According to ML-r2SCAN+U and HSE06, VTiLa2O6 (space group P21/c) has a static dielectric constant κ of 28.3. According to ML-r2SCAN+rVV10 with HSE06 band edges, the interface between CuZn(110) and MgO(001) (rock salt type) has a Schottky barrier height for electrons of 3.98 eV. At the ML-r2SCAN+rVV10 level, Sr2PdIrGe2 (space group Ibam) shows a predicted energy band gap of 0.00 eV. At the ML-HSE06 level, Cl on Se's site in Ba2B4Se13 (space group P21/c) (remark: further charges may be stable) shows a (0/1+) charge transition level above the VBM of 0.79 eV. According to ML-HSE06 + SOC, the GaSb/Al0.9375In0.0625As interface, coherently strained to (001)-oriented InP (remark: this method failed a lab check) has a ΔEc (In0.0625Al0.9375As relative to GaSb) of -0.25 eV. At the ML model of the study of a defect (r2SCAN+rVV10, against HSE06's band edges) level, Se substituting for I in SrSI (space group C2/m) (remark: further charges may be stable) shows an E_form (mid-gap Fermi level, growth conditions favoring the defect) of 0.67 eV. At the ML-r²SCAN level, CrMo2 (space group Cmcm) shows a predicted energy band gap of 0.00 eV. At the ML-r²SCAN level, ZnAu3Pd4 (space group P4/mmm) shows an incompressibility of 166 GPa. At the ML-HSE06 + SOC level, the Ge/Pt0.65625Sn0.34375 interface, coherently strained to (001)-oriented Si0.8125Ge0.1875 (remark: this method failed a lab check) shows a ΔEc (Sn0.34375Pt0.65625 relative to Ge) of -0.29 eV. At the ML-r2SCAN+rVV10 level, two-layer Mo3Pb2Te2 (remark: this method failed a lab check) shows a W_sep of 0.375 J/m2. According to ML-r2SCAN with HSE06 band edges, Fe on Ba's site in BaSeO3 (space group Pnma) (in the growth that favours it most) (remark: further charges may be stable) has an E_form (EF at midgap) of 2.15 eV. According to ML-r²SCAN, RhCuGa2O4 (space group R-3m) has a static dielectric constant κ of 11.3. According to ML-r2SCAN+rVV10, amorphous In56Zn18Ni18Sn8 oxide (remark: a learned potential made the glass) has a density (d) of 6.56 g/cm³. According to ML-r²SCAN, Mg2RhPt9 (space group P4/mmm) has a G of 89 GPa. According to ML-HSE06, the (111) surface of InZr3N5 (space group C2/m) (from the bulk band edges) has an ionisation energy of 4.86 eV. At the ML-r2SCAN+rVV10 with HSE06 band edges level, the interface between Mo(110) and GaPO4(01−12) (berlinite type) shows a Schottky barrier height for electrons of 2.47 eV.